Crystal	Symmetry	Functional	Remark	Glass limit of κ_lat [W/mK]
Sr6MgCuGe4	P-1	ML-r²SCAN	probably metallic, and in good metals electrons carry most of the heat	0.490